Task: estimate the ML-HSE06 with spin–orbit coupling result for the GaPSb (Sb content 62.5%)/GaSb heterojunction on AlAs0.875Sb0.125(001) (remark: this method failed a lab check).
Answer: electron barrier from the first layer into the second -0.05 eV

Q: What does ML-HSE06 with spin–orbit coupling give for the ZnCdSe (Zn content 50%)/CdMgSe (Cd content 81.25%) heterojunction on MgSe0.5625Te0.4375(110) (remark: this method failed a lab check)?
A: The electron barrier from the first layer into the second is 0.14 eV.

Q: What does ML-HSE06 with spin–orbit coupling give for the GaAsSb (Sb content 50%)/InAs heterojunction on GaSb(001) (remark: this method failed a lab check)?
A: The electron barrier from the first layer into the second is -0.44 eV.

Task: estimate the ML-HSE06 with spin–orbit coupling result for the In0.25Ga0.75As0.4375P0.5625/In0.0625Al0.25Ga0.6875As0.5Sb0.5 heterojunction on GaAs(001) (remark: this method failed a lab check).
Answer: electron barrier from the first layer into the second 0.19 eV

Task: estimate the ML-HSE06 with spin–orbit coupling result for In0.6875Ga0.3125As/In0.6875Al0.3125As on InAs(001) (remark: this method failed a lab check).
Answer: electron barrier from the first layer into the second 0.38 eV

Task: estimate the ML-HSE06 with spin–orbit coupling result for the In0.8125Al0.1875As0.4375P0.5625/AlAsP (P content 43.75%) heterojunction on GaAs(001) (remark: this method failed a lab check).
Answer: electron barrier from the first layer into the second 0.02 eV

Q: What does ML-HSE06 with spin–orbit coupling give for In0.625Ga0.375Sb/In0.8125Ga0.1875As on InP(110) (remark: this method failed a lab check)?
A: The electron barrier from the first layer into the second is -0.46 eV.

Q: What does ML-HSE06 with spin–orbit coupling give for the InGaAs (In content 12.5%)/In0.0625Al0.3125Ga0.625P heterojunction on Al0.5625Ga0.4375P(001) (remark: this method failed a lab check)?
A: The electron barrier from the first layer into the second is 0.06 eV.